Predictions of a model fitted to DFT for real and hypothetical materials (not first-principles results)

Mg2GeSe4 (Pnma), Ge on Se's site | ML-HSE06 hybrid DFT (remark: further charges may be stable) | donor level (+/0) above E<sub>v</sub> 1.34 eV
ordered MgAu<sub>2</sub>Ga<sub>1.5</sub>Al<sub>0.5</sub> (P-4m2), single Al ↔ Ga site swap, charge: 0 | ML-r2SCAN meta-GGA | close anti-site pair energy -0.11 eV
HfNbSi<sub>2</sub>PSe (P4/nmm), (001) slab | ML-r2SCAN meta-GGA | work function φ 4.98 eV
InAl4Sb5 (Imm2), interstitial Al | ML-HSE06 hybrid DFT (remark: further charges may be stable) | donor level (+/0) above E<sub>v</sub> 1.61 eV